According to ML-HSE06+SOC, AlAs0.375P0.625/Al0.1875Ga0.8125As0.4375Sb0.5625 on GaAs(001) (remark: this method failed a lab check) has an electron barrier from the first layer into the second of 0.5 eV.

According to ML-HSE06+SOC, the AlxGa1−xN (x = 0.1875)/InxGa1−xN (x = 0.125) interface on ZnO(0001) (remark: this method failed a lab check) has an electron barrier from the first layer into the second of -0.5 eV.

According to ML-HSE06+SOC, the ZnxCd1−xS (x = 0.0625)/InxGa1−xP (x = 0.9375) interface on InP(001) (remark: this method failed a lab check) has an electron barrier from the first layer into the second of 0.2 eV.

According to ML-HSE06+SOC, In0.4375Al0.5625As/AlSb on Zn0.125Cd0.875Se(001) (remark: this method failed a lab check) has an electron barrier from the first layer into the second of 0.6 eV.

At the ML-HSE06+SOC level, the InxAl1−xAs (x = 0.75)/InP interface on InAs0.6875P0.3125(110) (remark: this method failed a lab check) shows an electron barrier from the first layer into the second of 0.0 eV.

At the ML-HSE06+SOC level, the In0.5Al0.5As0.625P0.375/GaAs interface on InP(001) (remark: this method failed a lab check) shows an electron barrier from the first layer into the second of -0.4 eV.

At the ML-HSE06+SOC level, the InAs1−xPx (x = 0.9375)/InxAl1−xP (x = 0.5) interface on InAs(001) (remark: this method failed a lab check) shows an electron barrier from the first layer into the second of 0.3 eV.

According to ML-HSE06+SOC, In0.6875Al0.3125Sb/In0.875Al0.0625Ga0.0625P on InP0.4375Sb0.5625(001) (remark: this method failed a lab check) has an electron barrier from the first layer into the second of -0.7 eV.

At the ML-HSE06+SOC level, Si0.75Ge0.125Sn0.125/In0.875Ga0.125As0.625P0.375 on ZnS0.25Te0.75(001) (remark: this method failed a lab check) shows an electron barrier from the first layer into the second of -0.1 eV.

At the ML-HSE06+SOC level, the Si1−xSnx (x = 0.09375)/AlAs1−xPx (x = 0.375) interface on AlAs0.625P0.375(001) (remark: this method failed a lab check) shows an electron barrier from the first layer into the second of 0.2 eV.

At the ML-HSE06+SOC level, the GaSb/MgS interface on AlAs(110) (remark: this method failed a lab check) shows an electron barrier from the first layer into the second of 0.6 eV.

At the ML-HSE06+SOC level, Al0.75Ga0.25P/In0.125Al0.875As0.6875P0.3125 on GaP(001) (remark: this method failed a lab check) shows an electron barrier from the first layer into the second of -0.1 eV.

At the ML-HSE06+SOC level, the Si1−xGex (x = 0.125)/In0.0625Al0.4375Ga0.5As interface on InP(001) (remark: this method failed a lab check) shows an electron barrier from the first layer into the second of 0.7 eV.

At the ML-HSE06+SOC level, the GaAs1−xPx (x = 0.5)/Si1−xGex (x = 0.3125) interface on Ge(001) (remark: this method failed a lab check) shows an electron barrier from the first layer into the second of -0.6 eV.

According to ML-HSE06+SOC, the InAs/InxAl1−xAs (x = 0.0625) interface on GaAs(001) (remark: this method failed a lab check) has an electron barrier from the first layer into the second of 0.8 eV.

According to ML-HSE06+SOC, the InAs1−xPx (x = 0.25)/GaAs interface on InP(110) (remark: this method failed a lab check) has an electron barrier from the first layer into the second of 0.0 eV.